Estimated by a model fitted to DFT

ML-predicted r²SCAN+rVV10 gives Im-3m V(100) on P21212 Pd7Se4(010) an ideal work of separation of 4.3 J m⁻².

ML-predicted r²SCAN+rVV10 predicts that tetragonal CoPt(001) on top of orthorhombic YGe(001) has an ideal work of separation of 3.3 J m⁻².

ML-predicted r²SCAN+rVV10 predicts that I4/mcm Ta2Si(112) on R-3c InF3(0001) (remark: this method failed a lab check: work of separation) has an ideal work of separation of 2.2 J m⁻².

ML-predicted r²SCAN+rVV10 gives orthorhombic Fe3C(010) on top of hexagonal Zn(0001) an ideal work of separation of 3.3 J m⁻².

ML-predicted r²SCAN+rVV10 gives tetragonal Nb4N5(001) on top of cubic ErSb(100) an ideal work of separation of 1.4 J m⁻².

ML-predicted r²SCAN+rVV10 predicts that cubic KBr(110) on top of orthorhombic CaZrO3(001) has an ideal work of separation of 0.5 J m⁻².

ML-predicted r²SCAN+rVV10 predicts that R-3m B(01-12) on R-3m BaSiF6(10-10) has an ideal work of separation of 0.7 J m⁻².

ML-predicted r²SCAN+rVV10 gives I-4m2 KGa3(112) on Pnnm CaCl2(110) an ideal work of separation of 0.5 J m⁻².